{"compound": "Pt (001) coating on LiYF₄ (112)", "method": "ML-r²SCAN+rVV10 with HSE06 band edges", "barrier height Φ_Bn [eV]": 5.13}
{"compound": "CuZn (110) coating on SrHfO₃ (001)", "method": "ML-r²SCAN+rVV10 with HSE06 band edges", "barrier height Φ_Bn [eV]": 2.17}
{"compound": "Pb (001) coating on rutile-type TiO₂ (110)", "method": "ML-r²SCAN+rVV10 with HSE06 band edges", "barrier height Φ_Bn [eV]": 0.52}
{"compound": "Ag (111) coating on Sb₂O₃ (100)", "method": "ML-r²SCAN+rVV10 with HSE06 band edges", "barrier height Φ_Bn [eV]": 1.05}
{"compound": "Hf (0001) coating on K-terminated KMgF₃ (001)", "method": "ML-r²SCAN+rVV10 with HSE06 band edges", "barrier height Φ_Bn [eV]": 2.93}
{"compound": "Re (0001) coating on Sn-terminated CaSnO₃ (010)", "method": "ML-r²SCAN+rVV10 with HSE06 band edges", "barrier height Φ_Bn [eV]": 1.20}
{"compound": "Sr (111) coating on K-terminated KMgF₃ (001)", "method": "ML-r²SCAN+rVV10 with HSE06 band edges", "barrier height Φ_Bn [eV]": 2.09}
{"compound": "Mo (110) coating on Pb-terminated PbTiO₃ (100)", "method": "ML-r²SCAN+rVV10 with HSE06 band edges", "barrier height Φ_Bn [eV]": 0.69}